Task: estimate the ML-r2SCAN+rVV10 result for a-Hf0.46Al0.44Mg0.1Ox (remark: a learned potential made the glass).
Answer: density 6.66 g/cm³